GdAmMoN4 (space group R3m) by ML-DFT (r2SCAN) → shear modulus 52 GPa